orthorhombic PbOCsI in Pnma, no. 62 by ML-r2SCAN → electronic zero-frequency reflectivity R(0) 0.110
hexagonal BiCoTm in P6$_3$/mmc, no. 194 by ML-r2SCAN → interband imaginary permittivity ε″ at 2 eV 17.0
orthorhombic Mn$_2$GeO$_3$ in P2$_1$2$_1$2$_1$, no. 19 by ML-r2SCAN → cohesion energy 4.76 eV atom⁻¹
cubic Sc$_4$AlLiTe$_8$ in F-43m, no. 216 by ML-r2SCAN and HSE06 → maximum piezoelectric energy-harvesting figure of merit (FOM) 0.12 GPa